Estimates, from a fitted model

# ML-estimated band gap energy [eV]; ML-estimated shear modulus [GPa]
CaTb2O4 5.14 64
TlSmSe2 1.48 22.5
ZnAsSO 2.77 19.3
MnPS1.6Se1.4 2.62 18.2
Tm3ClO4 5.75 47.0
GaAs0.89P0.11 1.52 47.3
Ca5Si2P6 1.65 35.5
ZnSc2S2.2Se1.8 1.69 30.3